Calculated results with some random noise added

{"compound": "monoclinic ZrO2", "space_group": "P21/c", "system": "Ge on Zr's site next to La on Zr's site", "method": "approximate HSE06", "remark": "the host may rearrange around Ge_Zr–La_Zr(+1)", "(+/2+) defect level below the bottom of the conduction band [eV]": 4.54}